{"compound": "tin plutonium titanium oxide (SnPuTiO6)", "space_group": "P-31c", "method": "ML-HSE06", "estimated band gap [eV]": 2.76}
{"compound": "PbTa2O6", "space_group": "Cm", "method": "ML-HSE06", "estimated band gap [eV]": 4.29}